Machine-learning estimates for materials that may not exist (not first-principles results).

Crystal & Functional & Remark & Young's modulus [GPa] \\
\hline
amorphous indium-barium-tellurium (45 at.% In, 3 at.% Ba and 52 at.% Te) & ML-r²SCAN+rVV10 & a learned potential made the glass & 29.8 \\
amorphous germanium-tellurium-selenium (35 at.% Ge, 33 at.% Te and 32 at.% Se) & ML-r²SCAN+rVV10 & a learned potential made the glass & 20.3 \\